Machine-learning estimates, not calculations

Q: What does surrogate HSE give for the Nb–vacancy pair moving on the Ge sublattice in Ge (Fd3̄m) (diamond-cubic, +1 charge state)?
A: The migration barrier is 1.64 eV.

Task: estimate the surrogate r²SCAN result for the La–vacancy pair moving on the Sc sublattice in Sc₂O₃ (Ia3̄) (bixbyite, -3 charge state).
Answer: migration barrier 2.78 eV

Q: What does ML-predicted r²SCAN give for Ru migration by the interstitial mechanism in C (Fd-3m) (diamond-cubic, charge +1)?
A: The migration barrier is 3.27 eV.

Q: What does ML-r²SCAN give for Mnᵢ diffusion in ZrO₂ (P4₂/nmc) (tetragonal, +3 charge state)?
A: The migration barrier is 1.72 eV.

Task: estimate the ML-predicted HSE result for Siᵢ diffusion in LaAlO₃ (R3̄c) (rhombohedral, -2 charge state).
Answer: migration barrier 1.29 eV

Q: What does estimated r²SCAN give for Caᵢ diffusion in ordered Hf₀.₅Zr₀.₅O₂ (Pc) (ordered ferroelectric, +2 charge state)?
A: The migration barrier is 2.2 eV.

Task: estimate the ML-r²SCAN result for Hᵢ diffusion in ZnTe (F4̄3m) (zinc-blende, +1 charge state).
Answer: migration barrier 0.47 eV

Q: What does estimated r²SCAN give for Zrᵢ diffusion in ZnS (F4̄3m) (zinc-blende, +4 charge state)?
A: The migration barrier is 1.77 eV.

Q: What does estimated HSE give for interstitial vanadium diffusion in SiC (P6₃mc) (4H, +3 charge state)?
A: The migration barrier is 2.78 eV.

Task: estimate the ML-HSE result for Pdᵢ diffusion in InP (F4̄3m) (zinc-blende, +1 charge state).
Answer: migration barrier 0.5 eV

Q: What does ML-r²SCAN give for Cᵢ diffusion in Si₂N₂O (Cmc2₁) (orthorhombic, +2 charge state)?
A: The migration barrier is 1.38 eV.

Q: What does surrogate HSE give for Tiᵢ diffusion in BAs (F4̄3m) (zinc-blende, +4 charge state)?
A: The migration barrier is 2.9 eV.

Q: What does ML-predicted HSE give for the Sb–vacancy pair moving on the Cd sublattice in CdTe (F4̄3m) (zinc-blende, -2 charge state)?
A: The migration barrier is 1.37 eV.

Q: What does estimated r²SCAN give for Sbᵢ diffusion in ZrSiO₄ (I4₁/amd) (zircon-type, +1 charge state)?
A: The migration barrier is 0.51 eV.

Task: estimate the ML-estimated r²SCAN result for the Ti–vacancy pair moving on the Al sublattice in Al (Fm3̄m) (fcc).
Answer: migration barrier 1.57 eV

Q: What does ML-r²SCAN give for Ruᵢ diffusion in GaSb (F4̄3m) (zinc-blende, +1 charge state)?
A: The migration barrier is 0.57 eV.

Q: What does estimated r²SCAN give for the Pt–vacancy pair moving on the Ni sublattice in Ni (Fm3̄m) (fcc)?
A: The migration barrier is 1.44 eV.

Q: What does ML-r²SCAN give for Biᵢ diffusion in GeO₂ (P4₂/mnm) (rutile, +3 charge state)?
A: The migration barrier is 1.69 eV.

Q: What does ML-HSE give for Geᵢ diffusion in AlN (P6₃mc) (wurtzite, +2 charge state)?
A: The migration barrier is 1.06 eV.

Task: estimate the estimated r²SCAN result for the Ge–vacancy pair moving on the Au sublattice in Au (Fm3̄m) (fcc).
Answer: migration barrier 0.39 eV

Q: What does ML-estimated HSE give for the La–vacancy pair moving on the Ga sublattice in Ga₂O₃ (C2/m) (β-phase, -3 charge state)?
A: The migration barrier is 2.32 eV.

Q: What does ML-predicted r²SCAN give for the I–vacancy pair moving on the O sublattice in HfO₂ (Pca2₁) (polar orthorhombic, +1 charge state)?
A: The migration barrier is 3.1 eV.

Q: What does estimated r²SCAN give for Pdᵢ diffusion in ZnSe (F4̄3m) (zinc-blende, +1 charge state)?
A: The migration barrier is 0.2 eV.

Task: estimate the estimated HSE result for Re migration by the vacancy mechanism in MgO (Fm-3m) (rock-salt, on Mg's site, paired with a vacancy of Mg, charge +1).
Answer: migration barrier 3.44 eV